Machine-learning estimates, not calculations

## HfO2 (Pca21), Ca on Hf's site next to Re on Hf's site
ML-predicted HSE results
binding energy Eb for Ca_Hf[−2] + Re_Hf[+3] -> (Ca_Hf–Re_Hf)[+1] (> 0 is attractive): 1.32 eV